Surrogate-model predictions

We ran ML-estimated r2SCAN+rVV10 on the interface between Ga(010) and Sc2Si2O7(110) (thortveitite type) (remark: this method failed a lab check: a work of adhesion's change between two substrates) and found that its work of separation W_sep is 0.55 J m⁻².
We ran ML-estimated r2SCAN+rVV10 on Cmcm CrB(010) on Pm-3m TbMg(100) and found that its work of separation W_sep is 3.78 J m⁻².
We ran ML-estimated r2SCAN+rVV10 on GaN(0001)A (P63mc) with a MgBr2(0001) (P-3m1) overlayer and found that its work of separation W_sep is 0.15 J m⁻².
We ran ML-estimated r2SCAN+rVV10 on HfSe2(0001) (P-3m1) with a MgTe(10-10) (P63mc) overlayer and found that its work of separation W_sep is 0.22 J m⁻².
We ran ML-estimated r2SCAN+rVV10 on SrZn2P2(0001) (P-3m1) with an Ag2BaSnS4(010) (I222) overlayer and found that its work of separation W_sep is 0.52 J m⁻².
When SrCaSn(100) (Pnma) with a HfZrO4(101) (P-1) [baddeleyite (-101)] overlayer is calculated with ML-estimated r2SCAN+rVV10, the work of separation W_sep is 1.27 J m⁻².
When Cu2ZnGeSe4(101) (I-42m) with a TlI(111) (Cmcm) overlayer is calculated with ML-estimated r2SCAN+rVV10, the work of separation W_sep is 0.38 J m⁻².
When PtTe(0001) (R-3m) with a PaN(111) (Fm-3m) overlayer is calculated with ML-estimated r2SCAN+rVV10, the work of separation W_sep is 2.22 J m⁻².
We ran ML-estimated r2SCAN+rVV10 on Ba3SnO(110) (Pm-3m) with a Nb2GaC(0001) (P63/mmc) overlayer and found that its work of separation W_sep is 1.57 J m⁻².
We ran ML-estimated r2SCAN+rVV10 on I4/mmm In(101) on R-3m CdCl2(0001) (remark: this method failed a lab check: work of separation) and found that its work of separation W_sep is 0.24 J m⁻².
When FeRh(100) (Pm-3m) with a CaAg(111) (Cmcm) overlayer is calculated with ML-estimated r2SCAN+rVV10, the work of separation W_sep is 2.72 J m⁻².
When NbGe2(10-10) (P6222) with a ZrPtGe(001) (Pnma) overlayer is calculated with ML-estimated r2SCAN+rVV10, the work of separation W_sep is 2.85 J m⁻².
We ran ML-estimated r2SCAN+rVV10 on WSi2(110) (I4/mmm) with a NiAl(111) (Pm-3m) overlayer and found that its work of separation W_sep is 4.1 J m⁻².
When BaAgP(10-10) (P63/mmc) with a GaSb(110) (F-43m) overlayer is calculated with ML-estimated r2SCAN+rVV10, the work of separation W_sep is 0.74 J m⁻².
We ran ML-estimated r2SCAN+rVV10 on Cmcm TaB(010) on Fd-3m Si(110) (remark: this method failed a lab check: work of separation) and found that its work of separation W_sep is 4.53 J m⁻².
We ran ML-estimated r2SCAN+rVV10 on SrN6(011) (Fddd) with a Sc2C(01-11) (P-3m1) overlayer (remark: this method failed a lab check: work of separation) and found that its work of separation W_sep is 1.46 J m⁻².
We ran ML-estimated r2SCAN+rVV10 on P4/mmm BaNb4O6(100) on C2/m Ni3Sn4(001) and found that its work of separation W_sep is 2.11 J m⁻².
We ran ML-estimated r2SCAN+rVV10 on RbErS2(0001) (R-3m) with a Co2AlSi2(0001) (P-3m1) overlayer (remark: this method failed a lab check: work of separation) and found that its work of separation W_sep is 0.39 J m⁻².
When NiAs(10-11) (P63/mmc) with a Pt2Si(101) (I4/mmm) overlayer is calculated with ML-estimated r2SCAN+rVV10, the work of separation W_sep is 2.4 J m⁻².
We ran ML-estimated r2SCAN+rVV10 on AlF3(01-12) (R-3c) with a Pb(100) (Fm-3m) overlayer (remark: this method failed a lab check: work of separation) and found that its work of separation W_sep is 0.25 J m⁻².
When KBiS2(11-20) (R-3m) with an Al(100) (Fm-3m) overlayer is calculated with ML-estimated r2SCAN+rVV10 (remark: this method failed a lab check: work of separation), the work of separation W_sep is 0.7 J m⁻².
When P-6m2 MoP(0001) on Fm-3m ZrN(100) is calculated with ML-estimated r2SCAN+rVV10, the work of separation W_sep is 3.15 J m⁻².
We ran ML-estimated r2SCAN+rVV10 on MoTe2(001) (P21/m) with a TbZn(110) (Pm-3m) overlayer and found that its work of separation W_sep is 1.51 J m⁻².
We ran ML-estimated r2SCAN+rVV10 on La2O2Se(0001) (P-3m1) with a BaO2(110) (I4/mmm) overlayer and found that its work of separation W_sep is 0.67 J m⁻².
When Pt(111) on PtSi(011) (MnP structure) is calculated with ML-estimated r2SCAN+rVV10 (remark: this method has passed no lab check, and failed one on pairs that react), the work of separation W_sep is 3.56 J m⁻².
When Ba2PCl(0001) (R-3m) with a SrPd5(0001) (P6/mmm) overlayer is calculated with ML-estimated r2SCAN+rVV10 (remark: this method failed a lab check: work of separation), the work of separation W_sep is 0.81 J m⁻².
We ran ML-estimated r2SCAN+rVV10 on BeF2(10-11) (P3121) with a PdSb2(110) (Pa-3) overlayer (remark: this method failed a lab check: work of separation) and found that its work of separation W_sep is 0.51 J m⁻².
When I-42m V3S(110) on F-43m CdSe(100) is calculated with ML-estimated r2SCAN+rVV10 (remark: this method failed a lab check: work of separation), the work of separation W_sep is 1.29 J m⁻².
When Fd-3m YPt2(110) on Im-3m Li(110) is calculated with ML-estimated r2SCAN+rVV10, the work of separation W_sep is 2.58 J m⁻².
We ran ML-estimated r2SCAN+rVV10 on CrI3(0001) (R-3) with a Pd3P2S8(0001) (P-3m1) overlayer and found that its work of separation W_sep is 0.19 J m⁻².
We ran ML-estimated r2SCAN+rVV10 on NaF(100) (Fm-3m) with a NbSi2(10-10) (P6222) overlayer (remark: this method failed a lab check: work of separation) and found that its work of separation W_sep is 0.87 J m⁻².
We ran ML-estimated r2SCAN+rVV10 on I4/mcm TiSb2(112) on C2/c SnNb2O6(100) (remark: this method failed a lab check: work of separation) and found that its work of separation W_sep is 0.97 J m⁻².